Estimates from a network trained on simulations for possibly hypothetical materials

When the AlB2-type YSi₂(10-11)/trirutile MgSb₂O₆(100) interface is calculated with ML-r2SCAN+rVV10, the closest atomic contact across the interface is 1.60 angstrom.